Machine-learning estimates, not calculations

1. orthorhombic Pd2B(101) on a trigonal TiTe2(0001) substrate: ML-estimated r²SCAN+rVV10 work of separation (WoS) 0.94 J m-2
2. cubic LiGa(110) on a tetragonal TiAlN2(001) [rock salt (100)] substrate: ML-estimated r²SCAN+rVV10 work of separation (WoS) 1.51 J m-2